Rough figures, taken from calculations and perturbed at random.

The approximate HSE06 number for the relative energy (In site in bulk-like In0.5Ga0.5As vs. main interface site) of Ge replacing Al, Ga or In at the interface of In0.5Al0.5As grown on (001) In0.5Ga0.5As (1.44 x 10^14 cm^-2) is 0.0 eV.
With the approximate r2SCAN functional, the relative energy when substituting for As in the first In0.5Ga0.5As atomic layer (main interface site = 0) for the Bi-for-As or Bi-for-P substitution at the heterointerface of In0.5Ga0.5As on (001)-oriented InP (1.43 x 10^14 cm^-2) works out to about 0.0 eV.
The table lists the approximate HSE06 site energy w.r.t. the main interface site (substitutional, 1st Si atomic layer) for Si0.5Ge0.5 on (001) Si with Sn substitution for either Ge or Si at the interface (1.69 x 10^14 cm^-2) (remark: the alloy is an ordered stand-in) as about 0.08 eV.
If you need the relative energy (Si site in bulk-like Si0.25Ge0.75 vs. main interface site) for Mg in place of Ge or Si at the interface of Ge on Si0.25Ge0.75(001) (1.59×10¹⁴ per cm²) (remark: the alloy is an ordered stand-in), approximate r2SCAN gives about 0.23 eV.
The approximate r2SCAN prediction for the site energy w.r.t. the main interface site (substitutional, 1st Ge atomic layer) of lead occupying the germanium site at the interface of GaAs grown on (001)-oriented germanium (1.55 x 10^14 cm^-2) is 0.0 eV.
With approximate HSE06, the relative energy (As site in bulk-like Al0.5Ga0.5As vs. main interface site) for interfacial As-site Sb in the Al0.5Ga0.5As/GaAs(001) heterostructure (1.56 x 10^14 cm^-2) is 0.1 eV.
For Be in place of Al or Ga at the interface of Al0.5Ga0.5As on GaAs(001) (1.56×10¹⁴ per cm²), the energy to move the impurity from the main interface site to the Ga site in the fourth atomic layer of GaAs expected from approximate r2SCAN is about 0.01 eV.
The table lists the approximate r2SCAN relative energy when substituting for In in the first InP atomic layer (main interface site = 0) for B in place of Ga or In at the interface of In0.5Ga0.5As on InP(001) (1.43×10¹⁴ per cm²) as 0.04 eV.
We report the approximate r2SCAN energy of an interstitial in bulk Si relative to the main interface site for Si0.5Ge0.5 on (111) Si with N substitution for either Ge or Si at the interface (1.95 x 10^14 cm^-2) (remark: another sort of site lies lower; the alloy is an ordered stand-in) as 0.3 eV.
We report the approximate r2SCAN relative energy (In site in bulk-like In0.5Ga0.5P vs. main interface site) for B in place of Ga or In at the interface of In0.5Ga0.5P on GaAs(001) (1.56×10¹⁴ per cm²) as about 0.10 eV.
